Estimated by a model fitted to DFT

ML-r²SCAN+rVV10 gives Cu₃Ge(001)/tetragonal YSi₂(101) a work of separation W_sep of 2.22 J/m².
ML-r²SCAN+rVV10 predicts that Si(100)/Na₂HgO₂(001) has a work of separation W_sep of 0.32 J/m².
ML-r²SCAN+rVV10 predicts that I-42m V3S(101) on Pbcn W2C(010) has a work of separation W_sep of 5.08 J/m².
ML-r²SCAN+rVV10 predicts that NaRhO₂(0001)/WS₂(0001) has a work of separation W_sep of 0.69 J/m².
ML-r²SCAN+rVV10 gives HfB₂(101̄1)/Li₂Te(110) (remark: this method failed a lab check: work of separation) a work of separation W_sep of 1.21 J/m².
ML-r²SCAN+rVV10 gives K₂Se(111)/TiS₂(0001) a work of separation W_sep of 0.36 J/m².
ML-r²SCAN+rVV10 predicts that Bi₂MoO₆(100)/BaWO₄(001) has a work of separation W_sep of 0.72 J/m².
ML-r²SCAN+rVV10 gives NaCl(100)/AuI(001) a work of separation W_sep of 0.17 J/m².
ML-r²SCAN+rVV10 gives PtTe(0001)/YGe₃(001) a work of separation W_sep of 1.04 J/m².
ML-r²SCAN+rVV10 gives Cmce Ga(111) on P63mc CdSe(0001)A (remark: this method failed a lab check: work of separation) a work of separation W_sep of 0.77 J/m².
ML-r²SCAN+rVV10 gives Fm-3m ScB12(110) on R-3c InF3(10-14) (remark: this method failed a lab check: work of separation) a work of separation W_sep of 3.11 J/m².
ML-r²SCAN+rVV10 predicts that Hf(101̄1)/HgIn(112̄0) has a work of separation W_sep of 2.55 J/m².
ML-r²SCAN+rVV10 predicts that CaTi₂O₄(010)/WP₂(010) has a work of separation W_sep of 1.95 J/m².
ML-r²SCAN+rVV10 predicts that ZnCl₂(110)/RbErS₂(101̄1) has a work of separation W_sep of 0.73 J/m².
ML-r²SCAN+rVV10 predicts that Li(110) on WSi2(101) (molybdenum disilicide structure) (remark: this method has passed no lab check, and failed one on pairs that react) has a work of separation W_sep of 2.28 J/m².
ML-r²SCAN+rVV10 gives Cr₃Si(100)/PbSe(100) (remark: this method failed a lab check: work of separation) a work of separation W_sep of 2.29 J/m².
ML-r²SCAN+rVV10 gives hexagonal BN(0001)/Li₂CeP₂(0001) a work of separation W_sep of 0.37 J/m².
ML-r²SCAN+rVV10 predicts that SrSb₂O₆(112̄0)/MnPS₃(001) has a work of separation W_sep of 0.32 J/m².
ML-r²SCAN+rVV10 gives K(100)/Mo₂N(001) a work of separation W_sep of 0.79 J/m².
ML-r²SCAN+rVV10 gives Pmmn TaNi3(001) on P-3m1 SiTe2(0001) a work of separation W_sep of 2.38 J/m².
ML-r²SCAN+rVV10 predicts that F-43m AgI(100) on Fm-3m LiF(100) has a work of separation W_sep of 0.21 J/m².
ML-r²SCAN+rVV10 gives P6/mmm NbAu2(11-20) on Cmcm CrB(111) a work of separation W_sep of 3.94 J/m².
ML-r²SCAN+rVV10 predicts that fcc Co(100)/V₅Si₃(110) has a work of separation W_sep of 4.85 J/m².
ML-r²SCAN+rVV10 predicts that Pbcn AlTaO4(010) on F-43m ScAuSn(100) has a work of separation W_sep of 1.73 J/m².
ML-r²SCAN+rVV10 gives RuAl₂(111)/TeO₂(101) a work of separation W_sep of 2.15 J/m².
ML-r²SCAN+rVV10 predicts that Pd(100)/LaLuO₃(100) (remark: this method failed a lab check: work of separation) has a work of separation W_sep of 1.69 J/m².
ML-r²SCAN+rVV10 gives V(110)/cubic CdSe(100) (remark: this method failed a lab check: work of separation) a work of separation W_sep of 2.49 J/m².
ML-r²SCAN+rVV10 gives CrB₄(100)/FePt(100) a work of separation W_sep of 5.25 J/m².
ML-r²SCAN+rVV10 gives Ir₃Si(101)/PrHg(100) a work of separation W_sep of 4.08 J/m².
ML-r²SCAN+rVV10 gives TmAu(110)/Sr₃SiO₅(110) (remark: this method failed a lab check: work of separation) a work of separation W_sep of 1.36 J/m².
ML-r²SCAN+rVV10 predicts that RuO₂(110)/Ag₂MoO₄(110) (remark: this method failed a lab check: work of separation) has a work of separation W_sep of 0.96 J/m².
ML-r²SCAN+rVV10 predicts that Li(110) deposited on VN(001) (rock salt structure) (remark: this method has passed no lab check, and failed one on pairs that react) has a work of separation W_sep of 1.89 J/m².